Properties predicted by machine learning for possibly hypothetical materials (not simulated directly):

Within ML-r²SCAN, the Ag_Bi + Bi_Ag antisite pair in Ag6AuBi2 [C2/c] (charge: 0) is found to have an E_f (close antisite pair) of 0.38 eV.

amorphous tantalum silicon magnesium titanium oxide (Si/(Ta+Si+Mg+Ti) = 0.29, Mg/(Ta+Si+Mg+Ti) = 0.21, Ti/(Ta+Si+Mg+Ti) = 0.13) was studied in ML-HSE (remark: a learned potential made the glass), where its estimated band gap E_g including band-tail states equals 4.57 eV.

Within ML-r²SCAN, quasi-harmonic to first order, MgPdBi [F-43m] is found to have a r2SCAN-calculated average linear thermal expansivity at room temperature of 14.5 10⁻⁶/K.

amorphous Y69Si21Ti6Al4 oxide was studied in ML-r²SCAN (remark: a learned potential made the glass), where its estimated band gap E_g including band-tail states equals 3.76 eV.

V2RhPt8 [C2/m] was studied in ML-r²SCAN (remark: without LO-TO splitting), where its ω_max(Γ) equals 238 cm^-1.

Hg12Te9Se5 [P-43m] was studied in ML-r²SCAN+rVV10, where its mean linear CTE at room temperature equals 5.6 10⁻⁶/K.

Within ML-r²SCAN+rVV10, monolayer HfS2 supported on IrTe2 is found to have an unrelaxed work of separation W_sep of 0.26 J/m2.

A neutral O vacancy in Al3Si7P3PtO28 [Cc] (O-rich) was studied in ML-r²SCAN, where its ΔE_f equals 2.49 eV.